ML estimates (not simulated directly)

V in W at 400 K was studied in ML-r²SCAN, where its Gibbs energy of GB segregation equals -0.23 eV.